Estimates from a network trained on simulations for materials that may not exist (not first-principles results).

[ML-r2SCAN+rVV10] Ir (100) contact to monolayer arsenene: energy per unit area to separate the interface into unrelaxed slabs = 2.55 J/m2
[ML-r²SCAN] YSb₇(PO₄)₈ (No. 8) (remark: without LO-TO splitting): highest phonon wavenumber at q = 0 (without LO–TO splitting) = 1224 cm^-1